Estimates, from a fitted model

Each compound, then its ML-estimated Poisson's ratio ν
Ni1.8Ca0.2GeO4, 0.30
Mo7Sr2V, 0.32
Mo0.04Nb0.96Si2, 0.18
CCr2S (P63/mmc), 0.24
CoIn, 0.32
Cu0.55Ga0.7Ge0.3S2, 0.26
Sc0.05Ti0.95N0.98, 0.22
Ca0.95Ce0.05Si, 0.21
Ca2YbAg7, 0.34
MnNi2Sb2Ti, 0.28
Gd2CaFe2O7, 0.30
ClCrS, 0.20
Al2BaGd2O7, 0.25
B6Mg2O15Ti2, 0.25
MnGaCu2 (Fm-3m), 0.33
InRb, 0.28